Estimated by a model fitted to DFT

We ran estimated r2SCAN+rVV10 on cubic CoAl(100) on a hexagonal AuSn(10-11) substrate and found that its separation work is 3.82 J/m^2. When cubic GaSb(111)A on a hexagonal Li3P(10-10) substrate is calculated with estimated r2SCAN+rVV10, the separation work is 1 J/m^2. When I-42d CuAlS2(101) on P-4m2 InGaP2(112) [zincblende (110)] is calculated with estimated r2SCAN+rVV10, the separation work is 0.95 J/m^2. When fcc Ag(100) on a monoclinic Nb2Se(001) substrate is calculated with estimated r2SCAN+rVV10, the separation work is 1.3 J/m^2. We ran estimated r2SCAN+rVV10 on I41/amd YSi2(001) on P-3m1 Ti2O(01-11) and found that its separation work is 2.72 J/m^2. When δ-NbN(100) on a trigonal Sb2Te(0001) substrate is calculated with estimated r2SCAN+rVV10, the separation work is 0.82 J/m^2. When cubic RbAu(110) on a c-BN(110) substrate is calculated with estimated r2SCAN+rVV10, the separation work is 0.47 J/m^2. When Fd-3m LaPt2(100) on Fm-3m Cu(110) is calculated with estimated r2SCAN+rVV10, the separation work is 2.73 J/m^2.